ML estimates (not simulated directly):

| Crystal | Symmetry | Case | Theory | Result |
|---|---|---|---|---|
| Zr-Ti-Rh compound Zr6TiRh5 | Immm | (0 1 1)-oriented surface | ML-DFT-r2SCAN | E_vac − EF 3.44 eV |
| BaAlGeH | P2_1/c | - | ML-DFT-HSE06 | electronic dielectric constant 11.2 |
| Ca5Sb8 (calcium antimonide) | C2/m | - | ML-DFT-r2SCAN | mean κ_lat at 300 K with no phonon–isotope scattering (r2SCAN phonon BTE) 1.46 W m-1 K-1 |
| YTi4N6 (yttrium titanium nitride) | C2/m | (0 1 0)-oriented surface | ML-DFT-r2SCAN | E_vac − EF 2.87 eV |